Machine-learning estimates, not calculations

HfO2 (Pca21), Sr on Hf's site next to interstitial Cr / ML-predicted DFT-HSE06 / pair binding energy for ($\mathrm{Sr_{Hf}}$–$\mathrm{Cr_{i}}$)′′′′ from $\mathrm{Sr_{Hf}}$′′ + $\mathrm{Cr_{i}}$′′ (energy released on pairing): -0.15 eV
ZrSiO4 (I41/amd), Ga on Zr's site next to Sc on Zr's site / ML-predicted DFT-HSE06 / pair binding energy for ($\mathrm{Ga_{Zr}}$–$\mathrm{Sc_{Zr}}$)$^{×}$ from $\mathrm{Ga_{Zr}}^{×}$ + $\mathrm{Sc_{Zr}}^{×}$ (energy released on pairing): 0.56 eV
diamond-cubic Ge (Fd-3m), Br on Ge's site next to Cl on Ge's site / ML-DFT-HSE06 / pair binding energy for ($\mathrm{Br_{Ge}}$–$\mathrm{Cl_{Ge}}$)$^{••}$ from $\mathrm{Br_{Ge}}^{•}$ + $\mathrm{Cl_{Ge}}^{•}$ (energy released on pairing): 2.26 eV
β-Ga2O3 (C2/m), Ba on Ga's site next to S on O's site / ML-estimated DFT-HSE06 / pair binding energy for Fermi level at the host's own trapped hole's level (energy released on pairing): 1.52 eV
wurtzite AlN (P63mc), Ge on Al's site next to Lu on Al's site / ML-predicted DFT-HSE06 / pair binding energy for p-type limit, E$_F$ = E$_v$ (energy released on pairing): -0.02 eV
theta-aluminum(III) oxide (C2/m), $\mathrm{Ta_{Al}}$–$\mathrm{N_{O}}$ complex / ML-DFT-HSE06 / pair binding energy for ($\mathrm{N_{O}}$–$\mathrm{Ta_{Al}}$)′ from $\mathrm{N_{O}}$′ + $\mathrm{Ta_{Al}}^{×}$ (energy released on pairing): 0.43 eV
rutile SnO2 (P42/mnm), C on Sn's site next to Ga on Sn's site / surrogate DFT-HSE06 / pair binding energy for ($\mathrm{C_{Sn}}$–$\mathrm{Ga_{Sn}}$)′ from $\mathrm{C_{Sn}}^{×}$ + $\mathrm{Ga_{Sn}}$′ (energy released on pairing): 0.3 eV
zinc blende gallium monoarsenide, $\mathrm{Fe_{i}}$–$\mathrm{V_{As}}$ complex / ML-predicted DFT-HSE06 / pair binding energy for ($\mathrm{V_{As}}$–$\mathrm{Fe_{i}}$)$^{×}$ from $\mathrm{V_{As}}$′ + $\mathrm{Fe_{i}}^{•}$ (energy released on pairing): 1.44 eV
cubic diamond (carbon), $\mathrm{Li_{i}}$–$\mathrm{Cu_{i}}$ complex / ML-estimated DFT-HSE06 / pair binding energy for neutral defects (energy released on pairing): 3.08 eV
monoclinic ZrO2 (P21/c), Fe on Zr's site next to Fe on Zr's site / ML-estimated DFT-HSE06 / pair binding energy for ($\mathrm{Fe_{Zr}}$–$\mathrm{Fe_{Zr}}$)′′′ from $\mathrm{Fe_{Zr}}$′′ + $\mathrm{Fe_{Zr}}$′ (energy released on pairing): -0.24 eV
α-quartz SiO2 (P3221), Br on O's site next to S on O's site / ML-DFT-HSE06 / pair binding energy for ($\mathrm{Br_{O}}$–$\mathrm{S_{O}}$)$^{••}$ from $\mathrm{Br_{O}}^{•}$ + $\mathrm{S_{O}}^{•}$ (energy released on pairing): -0.34 eV
2H-tungsten(IV) sulfide, $\mathrm{Cr_{i}}$–$\mathrm{Re_{W}}$ complex / ML-estimated DFT-HSE06 / pair binding energy for neutral defects (energy released on pairing): 0.68 eV